# Surrogate-model predictions for materials that may not exist (not first-principles results)

Co(0001) on a scheelite-type CaWO₄(112) substrate
functional: ML-r2SCAN+rVV10 with HSE06 band edges
electron barrier: 1.38 eV